Estimates from a network trained on simulations (not calculations):

[ML-r2SCAN meta-GGA] Sr4SbPO (space group I4mm): largest longitudinal e = 0.63 C/m²
[ML-r2SCAN meta-GGA] HgMg2Li3P3S12 (space group Pc): largest longitudinal e = 0.26 C/m²
[ML-r2SCAN meta-GGA] Sc2CaO4 (space group P2_1): largest longitudinal e = 0.97 C/m²
[ML-r²SCAN+U and HSE06] V4Sc2O9 (space group Pm): largest longitudinal e = 0.72 C/m²
[ML-r2SCAN meta-GGA] ZrNbI3O12 (space group R3c): largest longitudinal e = 1.56 C/m²
[ML-r²SCAN and HSE06] AlBeGd3S7 (space group P6_3): largest longitudinal e = 0.96 C/m²
[ML-r2SCAN meta-GGA] MnSnAl2N4 (space group I2_12_12_1): largest longitudinal e = 0.58 C/m²
[ML-r²SCAN+rVV10 and r²SCAN] SiSn6Ge6S22 (space group Cc): largest longitudinal e = 0.48 C/m²